ML estimates for materials that may not exist

ML-r2SCAN+rVV10 predicts that Os(0001) on TiO2(101) (anatase structure) (remark: this method failed a lab check) has a work of separation of 1.2 J/m².
ML-r2SCAN meta-GGA gives LiK<sub>3</sub>Sb<sub>2</sub>O<sub>7</sub> (C222<sub>1</sub>) an estimated band gap of 3.1 eV.
ML-r2SCAN meta-GGA gives LaCo2As2 (P4/nmm) a phonon-limited resistivity at 300 K of 46 μΩ cm.
ML-r2SCAN meta-GGA gives Mo with Mn in solid solution (550 K) a free energy of segregation to grain boundaries of -0.4 eV.
ML-HSE06+SOC predicts that GaP0.6875Sb0.3125/In0.125Ga0.875As on GaAs(001) (remark: this method failed a lab check) has an electron barrier from the first layer into the second of -0.5 eV.
ML-HSE06 hybrid DFT predicts that Tl<sub>2</sub>BaO<sub>4</sub> (Pnma) has an estimated band gap of 1.4 eV.
an ML model of a dielectric-dependent hybrid+SOC gives the KNbO<sub>3</sub>/Sr<sub>x</sub>Pb<sub>1−x</sub>ZrO<sub>3</sub> (x = 0.5) heterojunction on K<sub>0.5</sub>Na<sub>0.5</sub>TaO<sub>3</sub>(001) (remark: this method failed a lab check) an electron barrier from the first layer into the second of 2.1 eV.
ML-r2SCAN, quasi-harmonic to first order predicts that Ti4AuSiN2 (Pmmn) has a mean linear thermal expansion at 300 K by r2SCAN of 9 10⁻⁶/K.
ML-r2SCAN, quasi-harmonic to first order predicts that LiSbTeO6 (R3) has a mean linear thermal expansion at 300 K by r2SCAN of 8 10⁻⁶/K.
ML-r2SCAN meta-GGA predicts that amorphous Sr42Ta32Al26 oxide (remark: a learned potential made the glass) has a static dielectric constant of 13.
ML-HSE06+D3 gives Ca<sub>9</sub>O<sub>9</sub>HF (C2) a formation energy of -3.0 eV/atom.
ML-DFT-LDA predicts that a (1 0 0)-oriented surface of Cd<sub>3</sub>Np (Pm-3m) has a surface energy of 1.2 J/m2.